Estimates, from a fitted model

compound | ML-estimated bandgap [eV]
SrAuO2I (space group I4/mmm, No. 139) | 2.55
RbCu2F3 | 3.71
LaSeH | 2.16
Mg4Zn7Hg6Se17 | 1.59
Cs3Ge0.95Sn0.05Te3 | 1.81
Li3Ca3InSb4 | 0.84
Tm2O2.9Mn0.1 | 4.72
Tl4MgSe3 | 1.02
K3Nd0.02La0.98P2S8 | 3.40
Rb1.54Cs0.46Zr3OF12 | 7.27
PCs(IO4)2 | 4.03
ReS0.9Te0.1Se | 1.24
Nd3MoO7 | 1.77
BiSRu | 0.52
GdMg3P3 | 1.37
SrBiBS4 (space group C2/m, No. 12) | 2.15
V4Cu2TeO15 | 2.04
AsSeCl | 2.19
ZrSiTe4 | 0.76
Na11CrIr2As2O16 | 1.37
CuAlSeTe | 2.30
K2BaTi0.16P1.84S6 | 2.78
Li2Zn3(GeS4)2 | 3.28
Zn0.08Cd0.92Se | 1.77
Rb6PO5Cl | 4.27
Ba1.94MgSn0.06S3 | 3.32
CI3.84Sc0.16 | 2.12
Cu3AuF2 | 1.59
Pb2.15Sn0.85O4 | 2.58
Li0.06Mg0.94H | 3.14
Ag3SBr0.9I0.1 | 1.06
K2HfLi2S4 | 3.57